Surrogate-model predictions

1. Pm-3m ZrRh3(111) on I4/mmm VNi3(112): estimated r²SCAN+rVV10 work of separation 4.85 J/m²
2. film of I4/mmm In(110) on Ccce AuSn₄(010): estimated r²SCAN+rVV10 work of separation 0.86 J/m²